{"compound": "interface of In0.1875Ga0.8125P with In0.125Al0.875As0.4375P0.5625 on GaP(001)", "method": "ML-HSE06 + spin-orbit coupling", "remark": "this method failed a lab check", "electron barrier from In0.1875Ga0.8125P into In0.125Al0.875As0.4375P0.5625 [eV]": -0.47}